Throughout this document, values are a machine-learned model's estimates of what the named functional would produce, not calculations or measurements. Some random noise has been added.

For the first-neighbour pair formed by Y occupying one Sr site and La at a site normally held by Ti in SrTiO3, the neutral-pair binding energy (positive when the pair is more stable than its separate neutral parts) at the surrogate HSE06 level of theory is 3.32 eV.
Applied to a single P atom replacing Al and W occupying one Al site on neighbouring sites in θ-Al2O3, surrogate HSE06 gives the binding energy (neutral pair relative to its separate neutral parts, positive if bound) as about 0.7 eV.
Note that the surrogate HSE06 pair binding energy (neutral charge states, negative if unbound) for a complex of a single C interstitial and the Mn-on-Zr substitution at nearest-neighbour separation in zircon, ZrSiO4 is 4.1 eV.
The entry for an interstitial F atom and one Cr atom in an interstitial position on neighbouring sites in zinc-blende ZnTe records the surrogate HSE06 binding energy (neutral pair relative to its separate neutral parts, positive if bound) as 2.08 eV.
Note on the nearest-neighbour configuration of a single Cl interstitial and C at a site normally held by Zn in ZnO (P63mc): defect-pair binding energy (all species neutral, positive for attraction) with surrogate HSE06 is 4.9 eV.
The defect-pair binding energy (all species neutral, positive for attraction) obtained with surrogate HSE06 for F occupying one Se site adjacent to an extra H atom between lattice sites in zinc-blende ZnSe is about 1.9 eV.
Evaluating the neutral-pair binding energy for interstitial Sc as a nearest neighbour of an extra Ru atom between lattice sites in ZrO2 with surrogate HSE06 gives 0.7 eV.
Density functional theory with surrogate HSE06 puts the defect binding energy (pair and separate parts all uncharged, positive means bound) for substitutional Pd on the W site as a nearest neighbour of one Ag atom in place of a host W atom in monolayer WSe2 at 1.2 eV.
Surrogate HSE06 puts the complex binding energy (sum of the two neutral formation energies minus that of the neutral pair) for the first-neighbour pair formed by W substituting for Al and Ge on the Al sublattice in zinc-blende AlAs at 0.39 eV.
The entry for a complex of one Si atom in place of a host Zn atom and the Li-on-Ga substitution at nearest-neighbour separation in InGaZnO4 records the surrogate HSE06 neutral binding energy (referenced to the two isolated neutral defects, positive if pairing is favoured) as 4.37 eV.
Our surrogate HSE06 estimate of the neutral-pair binding energy for a complex of the W monovacancy and Sr at a site normally held by W at nearest-neighbour separation in bulk 2H-WSe2 is 0.9 eV.
The value we adopt for the surrogate HSE06 complex binding energy (sum of the two neutral formation energies minus that of the neutral pair) of the Sb_S substitutional defect immediately neighbouring substitutional As on the S site in bulk 2H-WS2 is about 0.28 eV.
At the surrogate HSE06 level, the pair binding energy for a defect pair in InP (F-43m) with a vacancy on the In sublattice next to Ta at a site normally held by In (remark: all defects neutral) is 1.6 eV.
This section concerns the 1NN complex of an extra Ni atom between lattice sites with Al at a site normally held by B in bulk hexagonal BN, whose defect binding energy (pair and separate parts all uncharged, positive means bound) in surrogate HSE06 is 1.9 eV.
When the centre in bixbyite Y2O3 resulting from the capture of a single W interstitial by a single O vacancy is treated with surrogate HSE06, the association energy (energy released on pairing, with all species neutral) is 1.55 eV.
Within surrogate HSE06, the defect-defect binding energy for the Si-on-O substitution and Te at a site normally held by O side by side in rutile TiO2 (remark: all defects neutral) comes to -1.0 eV.
The pair binding energy (neutral charge states, negative if unbound) that surrogate HSE06 assigns to Y on the Ga sublattice next to an empty As lattice site in GaAs (F-43m) is 1.5 eV.
Using surrogate HSE06, we find that the defect-defect binding energy for the nearest-neighbour pair of substitutional Cl on the O site and one Zr atom in place of a host Al atom in Al2O3 (C2/m) (remark: all defects neutral) is 0.8 eV.
